Pd6ScO8 (space group Fm-3m); ML-r2SCAN meta-GGA; average imaginary part of the interband relative permittivity (800–2500 nm) 1
Sc4Pt2CuZn (space group R-3m); ML-r2SCAN meta-GGA; average imaginary part of the interband relative permittivity (800–2500 nm) 28